formula & method & interfacial energy [J/m2] \\
\hline
HfSi2 on Ge(110) & ML-r²SCAN & 0.82 \\
Ru$_2$Si on AlSb(110) & ML-r²SCAN & 0.72 \\
TiAl on AlN(000$\bar{1}$) & ML-r²SCAN & 1.69 \\
RhPb$_2$ on AlN(000$\bar{1}$) & ML-r²SCAN & 2.04 \\